Surrogate-model predictions for known or invented materials (not simulated directly):

[ML-r2SCAN+rVV10] bilayer VTe (remark: this method failed a lab check): work of adhesion = 0.346 J m-2